Estimates for ideal, clean interfaces

According to ML-estimated r2SCAN+rVV10, a hexagonal CaAgAs(10-10)/rhombohedral KLaS₂(10-11) stack has a work of separation per unit area of 1 J m-2. According to ML-estimated r2SCAN+rVV10, an A15 Nb₃Te(111)/face-centered cubic Pd(111) stack has a work of separation per unit area of 4.3 J m-2. According to ML-estimated r2SCAN+rVV10, Im-3m Fe(111) on Fm-3m Al(100) has a work of separation per unit area of 4 J m-2. At the ML-estimated r2SCAN+rVV10 level, an orthorhombic CaAg(001)/hexagonal NiAs(10-10) stack shows a work of separation per unit area of 2 J m-2.